Approximate values: calculated results with some random noise added.

Checked the approximate r2SCAN meta-GGA energy relative to the main interface site (in place of As, in the third atomic layer of GaAs) for tellurium occupying the arsenic site at the boundary between the AlAs layer and the underlying GaAs(001) (1.56×10¹⁴ cm⁻²) and got about 0.0 eV.
For a Zn–Mg defect pair (Zn$_\text{Ga}$–Mg$_\text{Zn}$) in IGZO (P2/m, monoclinic, ordered arrangement of the alloy atoms), we find the approximate HSE06 hybrid DFT transition level above valence band (0/-1) to be about 0.69 eV.
What does approximate r2SCAN (VASP, unrelaxed, k points: 4) give for the segregation energy from the bulk of the Si/amorphous Ti$_{0.50}$Si$_{0.50}$ interface (sample 26) with B in place of Si at site 2 of layer 2 (neighboring atoms: 1 Ti and 4 Si)? about -1.2 eV.
Property: transition level above valence band (+1/0); system: a Si–P defect pair (Si$_\text{i}$–P$_\text{Si}$) in diamond cubic silicon (remark: P_Si–Si_i(+1) has rearranged away from the named sites; P_Si–Si_i(0) has rearranged away from the named sites); approximate HSE06 hybrid DFT value: about 0.50 eV.
As for In$_\text{i}$ diffusion in diamond-cubic silicon (Fd-3m, cubic, q=+1), the migration barrier (in all three dimensions) with approximate r2SCAN meta-GGA comes out at 0.65 eV.
